Estimated by a model fitted to DFT

When Br migration by the vacancy mechanism in Ga2O3 (C2/m) (β-phase, on O's site, paired with a vacancy of O, charge +1) is calculated with ML-estimated r2SCAN meta-GGA, the migration barrier is 3.7 eV.
We ran surrogate r2SCAN meta-GGA on O migration by the vacancy mechanism in TiSi2 (Fddd) (C54, on Si's site, paired with a vacancy of Si) and found that its migration barrier is 1.11 eV.
When W$_{i}$ diffusion in Si (singly positive) is calculated with ML-estimated r2SCAN meta-GGA, the migration barrier is 1.74 eV.
When Ga$_{i}$ diffusion in zinc selenide (ZnSe) (singly positive) is calculated with ML-predicted r2SCAN meta-GGA, the migration barrier is 0.92 eV.
When V$_{O}$-mediated Br$_{O}$ diffusion in zircon-type HfSiO$_4$ (I4$_1$/amd) (singly negative) is calculated with surrogate r2SCAN meta-GGA, the migration barrier is 4.29 eV.
We ran surrogate r2SCAN meta-GGA on In migration by the interstitial mechanism in SiC (P63mc) (4H, charge +1) and found that its migration barrier is 2.03 eV.
When Lu$_{i}$ diffusion in Ge (singly positive) is calculated with ML-estimated r2SCAN meta-GGA, the migration barrier is 1.48 eV.
We ran ML-estimated r2SCAN meta-GGA on Cr$_{i}$ diffusion in fluorite-type CaF$_2$ (Fm$\bar{3}$m) (doubly positive) and found that its migration barrier is 1.57 eV.
We ran estimated r2SCAN meta-GGA on S$_{i}$ diffusion in monoclinic ZrO$_2$ (P2$_1$/c) (net charge 0) and found that its migration barrier is 1.8 eV.
We ran ML-estimated HSE06 hybrid DFT on As$_{i}$ diffusion in gallium phosphide (GaP) (doubly positive) and found that its migration barrier is 1.04 eV.
When Co$_{i}$ diffusion in aluminum arsenide (AlAs) (singly positive) is calculated with ML-predicted HSE06 hybrid DFT, the migration barrier is 0.66 eV.
When Mo$_{i}$ diffusion in bixbyite In$_2$O$_3$ (Ia$\bar{3}$) (net charge +4) is calculated with surrogate r2SCAN meta-GGA, the migration barrier is 1.63 eV.